# ML estimates for materials that may not exist (not first-principles results)

orthorhombic Ca3 In4 Sn1 (Cmcm, orthorhombic); ML-r2SCAN; crystal density 5.2 g/cm^3
CaMn4F10 (R-3m); ML-r²SCAN+U; amorphous limit of the lattice thermal conductivity 1.2 W/mK
Ti3RhGa2 (P4/mmm); ML-r2SCAN; elastic stiffness constant C$_{44}$ 94 GPa
P2V4Ga5 (Ibam); ML-r2SCAN; density of electronic states at ε$_{F}$ 0.37 per eV per atom
Sr2Ti4GaSi3 (P-4m2); ML-r2SCAN; interband part of Im ε(ω) at a photon energy of 1.25 eV 21
Sc3Ti2N6 (I4/mmm); ML-r2SCAN; interband part of Im ε(ω) at a photon energy of 3 eV 8
Sn2(SeO4)3 (R-3); ML-r²SCAN+rVV10; vibrational contribution to the free energy at 50 K 73 meV/atom
monoclinic I3 Na1 O18 Si3 Tl2 (P2$_{1}$, monoclinic); ML-r2SCAN; vibrational contribution to the free energy at 100 K 76 meV/atom
I4/mmm In(001) on Pm-3m LaPd3(100); ML-r²SCAN+rVV10; contact potential difference V$_{CPD}$ -0.8 eV
orthorhombic B8 Ba1 C2 N6 (Pnnm, orthorhombic); ML-r²SCAN + spin-orbit coupling; conduction-band spin-splitting constant α 0.000 eV Å
trigonal Ca3 Co1 O9 Ta2 (P$\bar{3}$m1, trigonal), at 300 K; ML-r²SCAN+U; 90% thermal conductivity accumulation frequency 324 1/cm
RuB$_{2}$(001)/AgInO$_{2}$(01$\bar{1}$2) stack; ML-r²SCAN+rVV10; interface dipole potential step ΔV -1.1 eV
hexagonal Co6 Pd1 V1 (P$\bar{6}$m2, hexagonal); ML-r2SCAN; DFT+SOC formation energy 0.0 eV/atom
monoclinic Ba2 S2 Si1 Te2 (P2$_{1}$/m, monoclinic); ML-r²SCAN+rVV10; elastic stiffness constant C$_{66}$ 16 GPa
MoC(11$\bar{2}$0)/BaSnO$_{3}$(100) stack; ML-r²SCAN+rVV10; interface dipole potential step ΔV 0.6 eV
rhombohedral Mo1 O6 Sb1 Sn1 (R3c, rhombohedral); ML-r²SCAN+U; fractional change in magnetic moment per fractional change in volume 0.1